formula; space group; case; method; adsorption energy of hydrogen from HSE06 with the D4 dispersion correction [eV]
BaFeCoP2; I-4m2; (001) surface; an ML model of the study of adsorption in HSE06+D4 (starting from r2SCAN's structures); -0.21